Task: estimate the ML-r2SCAN meta-GGA result for trigonal Mn6PtSb (space group P-31m).
Answer: molecular-field ordering temperature 887 K

Q: What does ML-r2SCAN meta-GGA give for LaPd4Si2 (space group P42/mnm)?
A: The R(550 nm) is 53.8 %.

Task: estimate the ML-r2SCAN meta-GGA result for hexagonal CaAgPb (space group P-62m).
Answer: imaginary part of the interband dielectric function at 1.5 eV 28.2

Q: What does ML-r2SCAN meta-GGA give for MnPd2Pt3 (space group Pmmm)?
A: The calculated density is 15.7 g/cc.

Task: estimate the ML-r2SCAN meta-GGA result for orthorhombic Ho3Cs5 (space group Cmcm).
Answer: R(450 nm) 38.9 %

Q: What does ML-r2SCAN meta-GGA give for orthorhombic Tb3MoB7 (space group Cmcm)?
A: The root mean square (RMS) electron velocity on the Fermi surface is 2.82 ×10⁵ m/s.

Task: estimate the ML-r2SCAN+U result for TmSiO4 (space group I4122).
Answer: E-modulus 170 GPa

Q: What does ML-r2SCAN+rVV10 give for NiAl(110) on CeO2(110) (fluorite structure) (remark: this method failed a lab check)?
A: The W_ad (capped at 2γ_metal) is 1.67 J/m².